La2AuAl3 (Fmmm) by ML-DFT (r2SCAN) -> daylight through a 10 nm film 30 %